# Properties predicted by machine learning for real and hypothetical materials

crystal, theory, remark, n-SBH [eV]
NiAs2 on diamond(110), ML-r²SCAN with HSE06 band edges, this method failed a lab check, 4.08
MnSb on Cd2SeTe(110), ML-r²SCAN with HSE06 band edges, this method failed a lab check, -0.02
SrVO3–ZnS(001) interface, ML-r²SCAN with HSE06 band edges, this method failed a lab check, 1.51
Ir2P–ZnS(110) interface, ML-r²SCAN with HSE06 band edges, this method failed a lab check, 1.51